# ML estimates for materials that may not exist

C15H18O3S (P2_1)
functional: ML-HSE06
predicted Eg: 4.71 eV

Li3Nb2Tl3S8 (P4_2/mcm)
functional: ML-HSE06
predicted Eg: 2.87 eV

Pb2SiO4 (P4_2/mbc)
functional: ML-G0W0 with spin-orbit coupling
predicted Eg: 3.63 eV

NaLi15HgP6 (P312)
functional: ML-HSE06
predicted Eg: 1.55 eV

HgIn4Te3 (P2/c)
functional: ML-HSE06
predicted Eg: 0.00 eV

K3NpTeO10 (P1)
functional: ML-HSE06
predicted Eg: 3.10 eV

PdTiSnS3 (P2_1/m)
functional: ML-HSE06
predicted Eg: 0.17 eV

Ag2HgSnTe2S2 (P1)
functional: ML-HSE06
predicted Eg: 0.85 eV

GaOH (R-3m)
functional: ML-HSE06
predicted Eg: 4.26 eV

PbY2Te4 (P2/m)
functional: ML-DD-r2SCANH
predicted Eg: 1.66 eV

Dy7C2OTa12 (P-1)
functional: ML-HSE06
remark: 4f levels left out
predicted Eg: 0.00 eV

InGaSnF6 (Pmm2)
functional: ML-HSE06
predicted Eg: 4.02 eV

NiRh2Pt (P4/mmm)
functional: ML-HSE06
predicted Eg: 0.00 eV

Au8SiBi2 (C2/m)
functional: ML-HSE06
predicted Eg: 0.00 eV

Ti2Zn2GaSb (I-42d)
functional: ML-HSE06
predicted Eg: 0.00 eV

In3Mo5As9O41 (Pbca)
functional: ML-GW (G0W0@r2SCAN)
predicted Eg: 5.32 eV

AgBiSCl2 (P63/mmc)
functional: ML-HSE06
predicted Eg: 2.01 eV

Ca3Mg5F16 (C2/c)
functional: ML-HSE06
predicted Eg: 9.27 eV

Cs3(B12H12)Na (R-3m)
functional: ML-HSE06
predicted Eg: 5.99 eV

Rb5TlI6 (C2/m)
functional: ML-HSE06
predicted Eg: 4.64 eV

Mg2GaSe2(BSe3) (P21)
functional: ML-HSE06
predicted Eg: 2.77 eV

Te2SeO7 (Pmn2_1)
functional: ML-HSE06 with spin-orbit coupling
predicted Eg: 4.47 eV

RuCuP (Pmn2_1)
functional: ML-HSE06
predicted Eg: 0.00 eV

Ba6Ga2Se9 (I4/m)
functional: ML-HSE06
predicted Eg: 2.86 eV